Rough figures, taken from calculations and perturbed at random

monoclinic HfO2 [P21/c], vacancy of O next to interstitial H
functional: approximate HSE06
transition level above valence band (-1/-2): 5.51 eV